Rough figures, taken from calculations and perturbed at random

According to approximate HSE06 hybrid DFT, a Ca-on-Al substitution adjacent to a Ti-on-Al substitution in sapphire (Al$_{2}$O$_{3}$) has a binding energy (positive if they attract) (Ca_Al(-1) + Ti_Al(+1) → Ca_Al–Ti_Al(0)) of 0.81 eV.

According to approximate HSE06 hybrid DFT, a Sr-on-Hf substitution adjacent to an O vacancy in monoclinic HfO$_{2}$ (remark: the host may rearrange around Sr_Hf–v_O(+2); a lower state of Sr_Hf–v_O(+2) may be missing; the host may rearrange around Sr_Hf(+2)) has a binding energy (positive if they attract) (Fermi level at the host's own trapped hole's level) of 0.56 eV.

According to approximate HSE06 hybrid DFT, Mg on Ga's site next to Mn on Ga's site in wurtzite GaN in P63mc has a binding energy (positive if they attract) (Mg_Ga(-1) + Mn_Ga(+1) → Mg_Ga–Mn_Ga(0)) of 0.52 eV.

At the approximate HSE06 hybrid DFT level, a N-on-O substitution adjacent to an In vacancy in InGaZnO$_{4}$ in #10 (an ordered alloy) shows a binding energy (positive if they attract) (N_O(0) + v_In(-3) → N_O–v_In(-3)) of -0.06 eV.